ML-r²SCAN+rVV10 gives a Ti₃C₂Cl₂ contact to 1L-TiS₃ a work of adhesion W_adh for rigid separation of 0.3 J/m2. ML-HSE06 with spin-orbit coupling where it matters, averaged at 300 K, over all directions predicts that Ba2SnO4 (P4122) (carriers: holes) has a HSE06 mean hole effective mass mh* of 5 m₀. ML-r²SCAN+rVV10 predicts that Sn₀.₇₇In₀.₁₆Al₀.₀₇O₁.₈₈₅ glass (remark: a learned potential made the glass) has a tensile modulus of 128 GPa. ML-r2SCAN gives amorphous In68Mg19Zn13 oxide (remark: a learned potential made the glass) a static relative permittivity of 15. ML-r²SCAN+rVV10 predicts that the (21-30) surface of GdBrF (P63mc) has a valence band maximum below the vacuum level of 3.4 eV. ML-r2SCAN gives the (001) surface of KCrSnO4 (Pm) a surface energy of 0.5 J/m2. ML-r2SCAN predicts that Zr8Al3N2 (C2/m) has a plasma energy ħω_p of 2.2 eV. ML-r²SCAN+rVV10 gives a (102)-oriented Sr₂Ba₂AsPF₂ surface (#4) a surface energy of 0.7 J/m2. ML-r2SCAN gives ordered CaCdSe₀.₂₅S₁.₇₅ (#160) a mh* of 1.0 m₀. ML-r²SCAN+rVV10 with HSE06 band edges predicts that R-3 CaSnF6(01-12) on Pnnm RuSb2(010) has a VBM of the film relative to the substrate of -6.1 eV. ML-r²SCAN+U predicts that FeV₂Ba₂As₂O₁₃ (#14) has an average electron effective mass of 18 m₀. ML-r²SCAN+rVV10 predicts that a (110)-oriented CuAcTe₂ surface (#139) has a surface energy of 0.6 J/m2. ML-HSE06+D3 predicts that FeGaY₂O₆ (#160) has an estimated E_gap of 3.7 eV. an ML model of a dielectric-dependent hybrid with spin–orbit coupling gives the SrSnO₃/SrTi₀.₇₅Hf₀.₂₅O₃ heterojunction, (001) orientation, at the in-plane lattice constant of NdScO₃ (remark: this method failed a lab check) a VBM of the first layer relative to the second layer of -0.8 eV. ML-r²SCAN+rVV10 with HSE06 band edges gives Im-3m Nb(110) on Cc Cu2SnS3(010) (remark: this method failed a lab check) a Schottky barrier height for electrons of -0.1 eV. ML-r²SCAN+rVV10 predicts that Sr₀.₅₃B₀.₄₇OxNy glass (N/(N+O) = 0.22) (remark: a learned potential made the glass) has a tensile modulus of 52 GPa.